{"compound": "AgGdS₂", "space_group": "P2₁/c", "system": "T = 300 K", "method": "ML-r²SCAN", "frequency below which heat is carried (90%) [cm-1]": 119}